# Surrogate-model predictions for materials that may not exist (not simulated directly)

ML-r2SCAN+rVV10 with HSE06 band edges run on cubic TiC(100)/monoclinic InNbO4(11-1) interface, lattice match 2 (remark: this method failed a lab check) finished: electron barrier = 1.59 eV
ML-HSE06 run on Mg2SnGeN4 in I-42m finished: estimated band gap = 2.48 eV
ML-HSE06+SOC run on Si0.71875Ge0.28125/Si0.0625Ge0.9375 on Si0.72Ge0.28(001) (remark: this method failed a lab check) finished: hole barrier from the first layer into the second = -0.69 eV
ML-r2SCAN+U run on GaH2CPO6 in C2/m, neutral C vacancy, C-rich finished: defect formation energy = 3.30 eV